ML-r2SCAN predicts that SbHRu2O11 [#147] has an ε_elec from r2SCAN of 4.24.
ML-r2SCAN+U and HSE06 gives rubidium hexafluoronickelate(IV) [#63] an electronic part of the relative permittivity (εel) of 2.34.
ML-HSE06, on the structure from r2SCAN+U gives MnB2Sb2O8 [#9] an optical dielectric constant ε∞ calculated with HSE06 of 3.77.
ML-HSE06, on the structure from r2SCAN+U predicts that Ba2NiO6H6 [#14] has an electronic part of the relative permittivity (εel) of 2.98.
ML-r2SCANh gives ordered MgTe0.2Se0.8 [#119] an electronic part of the relative permittivity (εel) of 4.35.
ML-r2SCAN gives ordered Cs0.5Rb0.5SbPb [#156] an electronic part of the relative permittivity (εel) of 11.4.
ML-r2SCAN+U and PBEsol+U predicts that Na2Ti2NiIrO7 [P1] has an electronic part of the relative permittivity (εel) of 6.68.
ML-HSE06 gives Cu2V7Si3O22 [#146] an electronic part of the relative permittivity (εel) of 5.91.
ML-r2SCAN and r2SCAN+rVV10 predicts that calcium metaantimonate [#136] has an electronic part of the relative permittivity (εel) of 3.89.
ML-HSE06 gives Mo2FeKO8 [#15] an electronic part of the relative permittivity (εel) of 3.29.
ML-r2SCAN gives ReSmCs2N4 [#31] an ε_elec from r2SCAN of 4.72.
ML-r2SCAN gives HfTi2O6 [P1] an electronic part of the relative permittivity (εel) of 5.67.